Sr₂LaTe₃ [#164]
functional: ML-r2SCAN+rVV10
plasma frequency: 2.5 eV

GeS2 [P42/nmc], Si on Ge's site
functional: ML-r2SCAN with HSE06 band edges
remark: further charges may be stable
ε(-/0) − E_v: 2.2 eV

NaLiNi(SbS₄)F [#14], at a temperature of 300 K
functional: ML-r2SCAN+U
lattice thermal conductivity κ_pure of isotopically pure material: 1.6 W/mK

SrBeNiF6 [P312]
functional: ML-r2SCAN+U
electron band mass: 34 m_e

Cs₃Sb [#194], Cr_Sb center, in the growth regime where the defect forms most readily
functional: ML-r2SCAN+rVV10 with HSE06 band edges
remark: further charges may be stable
formation energy for E_F in the middle of the band gap: 1.6 eV

Mg₃₀NiCrO₃₂ [#123]
functional: ML-r2SCAN+U
electron band mass: 16 m_e

amorphous SiYLaOxNy (Si:Y:La = 86:11:3, O:N = 72:28)
functional: ML-HSE06
remark: a learned potential made the glass
predicted energy gap including band tails: 4.6 eV

ZnCr2Ti3(PO4)6 [P1]
functional: ML-r2SCAN+U
predicted energy band gap: 0.6 eV

amorphous SiAlOxNy (Si:Al = 57:43, O:N = 77:23)
functional: ML-r2SCAN
remark: a learned potential made the glass
formation energy: -2.5 eV per atom

Pt(100) on CaNb₂O₄(010)
functional: ML-r2SCAN+rVV10 with HSE06 band edges
remark: this method failed a lab check
barrier height Φ_Bn: 2.0 eV

amorphous Y54As35Sc6Al5 oxide
functional: ML-r2SCAN
remark: a learned potential made the glass
predicted energy gap including band tails: 3.9 eV

VNi₂/Si(001) Schottky contact
functional: ML-r2SCAN
interface energy E_int: -0.1 J/m2

Rh₂Si₂Se [#4], Va_Se (q = 0) center, Se-rich conditions
functional: ML-r2SCAN
formation energy: 2.8 eV

BaCuS3 [P21], (101) surface
functional: ML-r2SCAN+rVV10
surface formation energy: 0.5 J/m2

K3ThS3 [C2/m]
functional: ML-r2SCAN+rVV10
modulus of rigidity: 12 GPa

SrTeOP₂ [#1]
functional: ML-r2SCAN
remark: without LO-TO splitting
highest phonon wavenumber at q = 0 (without LO–TO splitting): 1001 cm⁻¹